Estimates, from a fitted model

# ML-estimated heat conductivity [W/(m K)]; ML-estimated highest zone-center phonon frequency [cm-1]
SnMgTl₂Se₄: 0.51 290
Ru₂RbTe₃: 3.0 230
PdNb₂S₆: 13 440
SnK₂Cl₄: 0.69 220
Fe₄CeN₁₂: 13 1400
SrRbBr₃: 0.8 170
Ca₀.₀₅Sr₀.₉₅F₂: 5.0 320
YYbLi₂F₈: 2.9 550
Zn3V0.06Te0.94O6: 3.5 770
Fe₂Ge₂O₇: 8 890
Zr3Se4Cl: 3.2 280
CaZn₂KB₂O₆F: 2.2 1300
InAs₀.₁₃Sb₀.₈₇ (F4̄3m, #216): 5.7 200
Cu₄Li₂Te₂Se₅: 5.4 320
Sr₃.₂Sm₀.₈Sb₃: 1.0 170
Te2PbF10: 0.58 590
CaFeNiP2: 11 380
Tb₂Zr₁.₉V₀.₁O₇: 1.8 780
CoZn₂: 31 270
Nb₄Y₃Eu₉O₂₈: 1.8 800
InTlO₂ (C2/c, #15): 3.1 540
MnAsSe₃ (R3̄, #148): 3.7 300
AlLiGeSe₄: 2.0 400
Nd4CuSb4: 3.4 180